Within ML-r2SCAN+U, CaTe6O13 (R-3, no. 148) is found to have an electron density of states mass of 5 m_e.
Within ML-DFT (r2SCAN), Sn2Bi2S6O23 (P-1, no. 2) is found to have an electron density of states mass of 5 m_e.